Machine-learning estimates, not calculations

ScAl$_{3}$N$_{4}$(010) (Cm) [wurtzite (11-20)]/KH(110) (Fm$\bar{3}$m) junction
functional: surrogate r²SCAN+rVV10
W$_{sep}$: 1.09 J/m^2